Formula & Symmetry & System & Method & Ionization energy [eV] \\
\hline
La₂Hf₂O₇ (lanthanum hafnate) & P4₁2₁2 & (100) slab & ML-r²SCAN & 5.29 \\
Ga₂MgGeN₄(010) slab & Pmn2₁ & - & ML-r²SCAN & 5.45 \\
LiNiO₂ (lithium nickel oxide) & C2/m & (10-1) slab & ML-r2SCAN+U+rVV10 & 5.33 \\
ordered CuSi₁.₅Ge₀.₅O₅(001) slab & C222₁ & - & ML-r²SCAN & 7.20 \\
FeH₂S₂O₈(011) slab & P2₁/c & - & ML-r2SCAN+U & 6.63 \\
CdB₅O₇F₃(310) slab & Cmc2₁ & - & ML-r2SCAN+rVV10 & 7.95 \\
SnTlS₃(0001) slab & R-3 & - & ML-r²SCAN & 5.92 \\
MoInSbO₆(110) slab & P4₂nm & - & ML-r²SCAN & 5.24 \\
KPbBr₃ (potassium lead tribromide) & P3₁12 & (0001) slab & ML-r2SCAN+rVV10 & 6.58 \\
YTa3O9 & Pnma & (012) surface & ML-r²SCAN & 6.85 \\
SbF3 & Pnma & (011) surface & ML-r2SCAN+rVV10 & 7.73 \\
PtMnF₆(01-12) slab & R-3 & - & ML-r2SCAN+rVV10 & 7.78 \\